# Approximate values from a learned model for possibly hypothetical materials (not calculations)

formula & symmetry & case & theory & remark & result \\
\hline
C10H9N & P21/c & - & ML-r²SCAN+rVV10 & - & average electron effective mass 4 m₀ \\
Ca12Hf2Zr4Al6O33 & C2 & (11-1) surface, from the bulk band edges & ML-HSE06 hybrid DFT & - & IP 6.3 eV \\
Pb21S8 & I4/m & Pb_S + S_Pb antisite pair, charge: 0 & ML-r2SCAN meta-GGA & - & formation energy of a close antisite pair 1.1 eV \\
amorphous Al2O3 covered by crystalline PtZn & - & - & ML-r2SCAN meta-GGA & a learned potential made the glass; this method failed a lab check & effective gate work function φ_m,eff 4.8 eV \\
Ta2GaCo & Cm & - & ML-r2SCAN meta-GGA & - & ΔE_f -0.2 eV/atom \\
SrPb2O2 & I41/amd & (100) surface & ML-r²SCAN+U & - & IP 3.9 eV \\
Ni2GeTe4 & P-1 & - & ML-r2SCAN meta-GGA & - & ΔE_f -0.2 eV/atom \\
a-SiO2/a-HfO2 interface with Ge–Nb oxide interlayer (cation ratio 75:25) & - & - & ML-r2SCAN meta-GGA & a learned potential made the glass; this method failed a lab check; the HfO2 is largely crystalline & gate threshold voltage shift -0.10 V \\